A fitted model's guesses for possibly hypothetical materials

## K2P5O13 (space group I4mm)
ML-r²SCAN+U and HSE06 results
clamped-ion dielectric permittivity ε(∞): 2.26

## Y2OSe2 (space group Pnma, orthorhombic)
ML-r2SCAN results
ion-clamped dielectric constant (r²SCAN): 6.22

## BaGd2PdO5 (space group P4/mbm, tetragonal)
ML-HSE06 results
clamped-ion dielectric permittivity ε(∞): 4.80

## Ba3RaHg4Te8 (space group P212121, orthorhombic)
ML-r2SCAN results
ion-clamped dielectric constant (r²SCAN): 8.1

## Ba5Li4Mg2MnSe10 (space group P-4, tetragonal)
ML-r2SCAN results
ion-clamped dielectric constant (r²SCAN): 4.89

## SrErLiS3 (space group C2/m, monoclinic)
ML-r2SCAN results
clamped-ion dielectric permittivity ε(∞): 5.02

## RbSiSbO5 (space group C2/c, monoclinic)
ML-HSE06 results
clamped-ion dielectric permittivity ε(∞): 2.95

## Mg2Nb2O7 (space group P21/m, monoclinic)
ML-r2SCAN results
clamped-ion dielectric permittivity ε(∞): 3.81

## Li3Tb3O6F2 (space group P-1, triclinic)
ML-HSE06 results
clamped-ion dielectric permittivity ε(∞): 3.09

## TeSO4 (space group Ima2, orthorhombic)
ML-HSEsol results
clamped-ion dielectric permittivity ε(∞): 3.78

## AlGeSiP (space group Pmm2, orthorhombic)
ML-r2SCAN results
ion-clamped dielectric constant (r²SCAN): 10.4

## K2Na14CaNi7O16 (space group P-1, triclinic)
ML-r2SCAN results
ion-clamped dielectric constant (r²SCAN): 3.41

## MgCdS2 (space group R-3m, rhombohedral)
ML-HSE06 results
clamped-ion dielectric permittivity ε(∞): 6.00

## AgCr2O6 (space group P-1, triclinic)
ML-HSE06 results
clamped-ion dielectric permittivity ε(∞): 4.95

## DySF (space group Pmmn, orthorhombic)
ML-HSE06 results
clamped-ion dielectric permittivity ε(∞): 4.18

## La3NbO7 (space group Cmcm, orthorhombic)
ML-r2SCAN results
ion-clamped dielectric constant (r²SCAN): 4.68